crystal; space group; functional; R at λ = 550 nm [%]
Cu6O13; C2/m, monoclinic; ML-r²SCAN; 37.6
HfCrRh2; P4/mmm; ML-r²SCAN; 51.5
MgCoFe6; P4/mmm; ML-r²SCAN; 55.8
Zr3PN; Cmcm, orthorhombic; ML-r²SCAN; 53.3
CuPt2Sc; Pmmn, orthorhombic; ML-r²SCAN; 54.8
Ga3Ag4; I4/mmm, tetragonal; ML-r²SCAN; 76.2
F3Ir2Au4; P31m, trigonal; ML-r²SCAN; 43.3
HfRhMgZr; F-43m, cubic; ML-r²SCAN; 44.5
TlMgSm; P-62m, hexagonal; ML-r²SCAN; 59.2
Au3CoHo; I4mm, tetragonal; ML-r²SCAN; 55.8
BaScMg2; P4/mmm; ML-r²SCAN; 52.3
YNiIn5; P4/mmm; ML-r²SCAN; 64.3
Pt2TiMg; P4/mmm, tetragonal; ML-r²SCAN; 57.0
LaCu3P2; C2/m; ML-r²SCAN; 46.3
RhNiTe4; P2/m, monoclinic; ML-r2SCAN+rVV10; 59.6
InZnHf4C2; P-6m2, hexagonal; ML-r²SCAN; 42.2
Ba2Pd6GaSi; Fm-3m; ML-r²SCAN; 49.2
ZnPd8; I4/mmm; ML-r²SCAN; 68.1
PtY2Mn; P4/mmm, tetragonal; ML-r²SCAN; 49.6
NiCoNbB2; I-4m2, tetragonal; ML-r²SCAN; 54.5
MnTi; P213, cubic; ML-r²SCAN; 51.7
Ca3Pd2Ge4; C2/m; ML-r²SCAN; 47.0
Zn2La3Si2; C2/m, monoclinic; ML-r²SCAN; 51.2
Al9Ni2Mg; I41/amd, tetragonal; ML-r²SCAN; 70.8
SnGaNb4S2; P-6m2, hexagonal; ML-r²SCAN; 52.0
CuPtIrZr; Pmmm, orthorhombic; ML-r²SCAN; 61.4
GaAu2Ru3Ca2; Cm, monoclinic; ML-r²SCAN; 56.9
CuInSr2Ge3Te2; P6/mmm, hexagonal; ML-r2SCAN+rVV10; 44.3
Cu4In6ZnSc; P4/mmm, tetragonal; ML-r²SCAN; 70.7
Ca5Mg6B2PRu5; P4/mbm; ML-r²SCAN; 46.5
Zn12Sr; P-6m2, hexagonal; ML-r²SCAN; 75.3
Pd2TiB4; Immm, orthorhombic; ML-r²SCAN; 52.8